Estimates for ideal, clean interfaces

Crystal  Method  Remark  Work of separation [J/m²]
TiSi₂(010) (Cmcm) on TiSe₂(0001)  ML-r2SCAN+rVV10  -  1.53
YB₄(100) on La₂O₂S(0001)  ML-r2SCAN+rVV10  this method failed a lab check: work of separation  1.45
LiRhO₂(101̄4) on ScPO₄(110)  ML-r2SCAN+rVV10  -  0.95
Os(0001)/HfO₂(001) (tetragonal zirconia type) stack  ML-r2SCAN+rVV10  this method failed a lab check: a work of adhesion's change between two substrates  1.57